Surrogate-model predictions

Compound; Symmetry; System; Method; Remark; Result
4H-SiC; -; S_C-S_C complex; surrogate HSE06; shallow levels aren't counted; ε(+4/+2) − E_V 1.51 eV
hexagonal La2O3; P-3m1; F atom occupying an O site next to Ti replacing a La atom; ML-predicted HSE06; shallow levels aren't counted; thermodynamic +1/0 level above the valence band 4.3 eV
rutile SnO2; -; La on Sn's site next to interstitial H; ML-estimated HSE06; shallow levels aren't counted; thermodynamic charge transition level (+2/+1) from the valence band 0.1 eV
polar orthorhombic HfO2; -; Cd-on-Hf substitution and interstitial O on neighbouring sites; ML-predicted HSE06; shallow levels aren't counted; +2/0 level, VBM-referenced 0.84 eV
α-Al2O3; -; Sn_Al substitutional defect and Y on the Al sublattice side by side; estimated HSE06; shallow levels aren't counted; -2/-3 thermodynamic level (from VBM) 8.1 eV
β-Si3N4; -; complex of substitutional Sn on the Si site and a single Sn atom replacing Si at nearest-neighbour separation; ML-predicted HSE06; shallow levels aren't counted; thermodynamic charge transition level (0/-2) from the valence band 4.11 eV
monoclinic ZrO2; -; Na substituting for Zr next to Te replacing an O atom; ML-predicted HSE06; shallow levels aren't counted; transition level above valence band (-1/-3) 2.75 eV
wurtzite AlN; -; Sn on Al's site next to Zr on Al's site; ML-HSE06; shallow levels aren't counted; +2/0 ionization level above the VBM 3.65 eV
Hf0.5Zr0.5O2 in hafnia's polar orthorhombic form, with Hf and Zr in alternate (001) planes; -; single Sc atom replacing Hf adjacent to substitutional Fe on the Hf site; estimated HSE06; shallow levels aren't counted; transition level above valence band (-2/-3) 3.47 eV
diamond cubic Si; Fd-3m; complex of a V_Si vacancy and a Na atom at an interstitial site; ML-estimated HSE06; shallow levels aren't counted; ε(0/-1) referenced to the valence band edge 0.69 eV
α-quartz GeO2; P3121; Si on Ge's site next to interstitial vanadium (V, which isn't a vacancy); ML-estimated hybrid DFT (HSE06); shallow levels aren't counted; (0/-) CTL above the VBM 5.01 eV
α-quartz SiO2; -; complex of a P atom occupying a Si site and a Be atom at an interstitial site; ML-predicted HSE06; shallow levels aren't counted; +1/-1 level, VBM-referenced 6.53 eV
orthorhombic Si2N2O; -; nearest-neighbour configuration of one Cu atom in an interstitial position and Be substituting for Si; ML-estimated HSE06; shallow levels aren't counted; (0/-1) level measured from the valence band maximum 1.9 eV
wurtzite GaN; -; nearest-neighbor pair of an extra, interstitial F atom and Sr replacing a Ga atom; ML-predicted HSE06; shallow levels aren't counted; +2/+1 ionization level above the VBM 0 eV
β-Ga2O3; -; P at an O site beside C at an O site; ML-HSE06; shallow levels aren't counted; +3/+1 charge-state transition energy above the VBM 2.36 eV
SiGe, ordered as zinc blende (the real alloy is random); -; vacancy left by a missing Si atom next to an interstitial Na atom; estimated HSE06; shallow levels aren't counted; ε(+1/0) − E_V 0.05 eV
diamond (C); -; N on C's site next to Zn on C's site; ML-predicted HSE06; shallow levels aren't counted; transition level for +1/0 relative to the VBM 0.74 eV
B4 ZnO; -; 1NN complex of substitutional Ga on the Zn site with a single F interstitial; ML-estimated HSE06; shallow levels aren't counted; transition level above valence band (+1/0) 0.03 eV
bulk hexagonal BN; -; Fe_B substitutional defect adjacent to N on the B sublattice; estimated HSE06; shallow levels aren't counted; location of ε(-1/-2) above the valence band edge 5.18 eV
bixbyite Y2O3; -; I on O's site next to N on O's site; ML-estimated HSE06; shallow levels aren't counted; transition level above valence band (+3/+2) 1.56 eV
Cu2O; Pn-3m; Sr-on-Cu substitution and one Li atom in place of a host Cu atom side by side; ML-predicted HSE06; shallow levels aren't counted; +1/-1 level relative to the VBM 1.89 eV
anatase TiO2; -; C_i-Ti_i complex; surrogate HSE06; shallow levels aren't counted; ε(+4/+2) above the valence band maximum 3.02 eV
bixbyite In2O3; -; complex of Cl replacing an O atom and a V_O vacancy; ML-estimated HSE06; shallow levels aren't counted; +2/+1 level, VBM-referenced 2.42 eV
zinc-blende ZnTe; -; O on Te's site next to interstitial Zn; ML-predicted HSE06; shallow levels aren't counted; transition level above valence band (+2/0) 1.12 eV